TcHgBr4 [P-1, No. 2] by ML-r2SCAN+rVV10 => effective hole mass 2.5 m₀
Zn3Lu2YLa3C4 [Immm, No. 71] by ML-DFT (PBEsol) => formation energy per atom -0.3 eV/atom
amorphous SiO2/HfO2 with a mixed-oxide dipole layer (75% Pa, 25% Pr) by ML-r2SCAN meta-GGA (remark: a learned potential made the glass; this method failed a lab check; the HfO2 is largely crystalline) => ΔV_th -0.24 V
Ti3Os on a-SiO2 by ML-r2SCAN meta-GGA (remark: a learned potential made the glass; this method failed a lab check) => EWF 3.7 eV
amorphous Si53Sr32Al15 oxide by ML-r2SCAN with HSE06's shift (remark: a learned potential made the glass; this method failed a lab check) => predicted Tauc optical gap 6.2 eV
(0001) In2HgTe4 surface [R-3m, No. 166] by ML-r2SCAN+rVV10 => ionization potential 5.0 eV
BiGa4LuSe9 [I-4, No. 82] by ML-r2SCAN+rVV10 => conduction-band effective mass 1.0 m₀
Ba3Cu2Sn4 [C2/m], (001) surface by ML-r2SCAN meta-GGA => WF 3.1 eV
(201) Ac2Na3SbS6 surface [P213, No. 198] by ML-r2SCAN meta-GGA => ionization potential 4.5 eV
PaZnCeO6 [P-31c, No. 163] by ML-r2SCAN+U => conduction-band effective mass 29 m₀
ZrIr2Sc [P4/mmm, No. 123] by ML-PBEsol + spin-orbit coupling => ρ(300 K) 12 uOhm cm
Pb(111)/1L-Sb2Te3 contact by ML-r2SCAN+rVV10 => work of separation without relaxation 0.4 J/m2
CoSi2(111)/1L-MoSSe (S side down) contact by ML-r2SCAN+rVV10 with HSE06 band edges (remark: this method failed a lab check) => barrier height Φ_Bn 0.8 eV
(0001) Ca3La2O6 surface [R-3, No. 148] by ML-r2SCAN+rVV10 => ionization potential 4.1 eV
amorphous Si64Sn21Te15 by ML-r2SCAN meta-GGA (remark: a learned potential made the glass) => zero-frequency dielectric constant 21
KNb0.25Ta0.75O3/Bi0.5Y0.5ScO3 interface, (001) orientation, at the in-plane lattice constant of AgTa0.25Sb0.75O3 by an ML model of a dielectric-dependent hybrid + spin-orbit coupling (remark: this method failed a lab check) => valence band offset of the first layer with respect to the second layer -1.1 eV